Values estimated by a neural network for known or invented materials (not calculations).

According to ML-HSE06+D3, Zn4TeS3 (Pmn21) has a predicted energy gap of 2.92 eV. At the ML-r2SCAN level, LiInGe4As6 (Cm) shows a shear modulus G of 25.1 GPa. At the ML-r²SCAN+rVV10 with HSE06 band edges level, Ni(001) on MgWO4(010) (wolframite structure) shows a Φ_Bn of 0.74 eV. At the ML-r²SCAN+rVV10 level, Ag(001) on TaSi2(10−11) (C40 structure) (remark: this method failed a lab check) shows a W_sep of 2.26 J/m2. According to an ML model of the study of adsorption in HSE06 (starting from r²SCAN's structures), a (001) slab of MnCu3Te4 (I-42m) has an energy of hydrogen adsorption with the Heyd–Scuseria–Ernzerhof (HSE06) functional of 0.21 eV. According to ML-r²SCAN+rVV10 with HSE06 band edges, a tetragonal SrGa4 (101)/rhombohedral GaF3 (11-20) stack (remark: this method failed a lab check) has a Φ_Bn of 0.77 eV. At the ML-r²SCAN with HSE06 band edges level, I_Te in ordered MgSi0.5Sn0.5Ag2TeS (P21/m) (in the growth regime where the defect forms most readily) (remark: further charges may be stable) shows an E_form (E_F at midgap) of 1.03 eV. According to ML-r2SCAN, amorphous SiO2/HfO2 with an oxide layer of 50% Ba and 50% Te (remark: a learned potential made the glass; this method failed a lab check; the HfO2 is largely crystalline) has a shift in threshold voltage of -1.040 V. According to ML-r2SCAN, U2PtC2 (I4/mmm) has a shear modulus G of 60 GPa. At the ML-HSE06 level, O_P in alpha-cadmium diphosphide (remark: further charges may be stable) shows a trap level E_t − E_v (+/0) of 1.06 eV. According to ML-r²SCAN with HSE06 band edges, Cu_C in C4H8Cl2CuN2O4 (C2/c) (remark: further charges may be stable) has a trap level E_t − E_v (+/0) of 0.87 eV. According to ML-r²SCAN+rVV10, amorphous Nb2O5-La2O3-SnO2-In2O3 (27.3 mol% Nb2O5, 22.3 mol% La2O3 and 15.7 mol% In2O3, balance SnO2) (remark: a learned potential made the glass) has an energy of formation ΔE_f of -2.75 eV per atom. According to ML-r²SCAN with hybrid band edges, amorphous Ti0.8Sr0.2O1.8 on 3C-SiC (remark: a learned potential made the glass; this method failed a lab check) has a conduction band offset (Ti0.8Sr0.2O1.8 minus 3C-SiC) of 1.25 eV. According to ML-HSE06+SOC, GaAs/In0.75Ga0.25As0.3125P0.6875 on InP(001) (remark: this method failed a lab check) has a valence band offset (GaAs relative to In0.75Ga0.25As0.3125P0.6875) of 0.41 eV. According to ML-r²SCAN+rVV10, BeZnCdHg2TeS4 (P-1) has a hole effective mass of 0.71 m₀. According to ML-HSE06, CsLi2BaBr5 (P4/mmm) has a predicted energy gap of 5.23 eV. At the ML-r²SCAN+rVV10 level, Zr2Al4Cd3TeS8 (P-1) (remark: without LO-TO splitting) shows a highest optical phonon frequency at Γ of 471 cm^-1. At the ML-r2SCAN level, amorphous W54P24Ti17Ta5 (remark: a learned potential made the glass) shows an energy of formation ΔE_f of -0.15 eV per atom. According to ML-r2SCAN, a SnP3/4H-SiC (000-1) Schottky contact has an energy per unit interface area of 1.41 J/m2. At the ML-r2SCAN level, MgThN2 (R-3m) shows an electronic contribution to the dielectric constant of 6.98. At the ML-r2SCAN level, V_Ni^0 in Ca5Cu6Ni3Ge10 (P-1) (Ni-rich) shows a defect formation enthalpy ΔH_f of 1.08 eV. According to ML-r²SCAN+rVV10, the (001) surface of In2AlSb3 (I-4m2) (from the bulk band edges) has an ionization potential (IP) of 4.53 eV. According to ML-r²SCAN+rVV10, amorphous Si0.72Al0.28OxNy (N/(N+O) = 0.33) (remark: a learned potential made the glass) has an elastic modulus of 141 GPa. According to ML-r2SCAN, Ca2YTaO6 (R-3) has a hole effective mass of 2.68 m₀.